Values estimated by a neural network for known or invented materials

ThNi$_{3}$H in No. 221 by ML-r²SCAN → ΔH$_{f}$ -0.30 eV per atom
MoZn/amorphous HfSiO$_{4}$ interface by ML-r²SCAN (remark: a learned potential made the glass; this method failed a lab check) → EWF 4.11 eV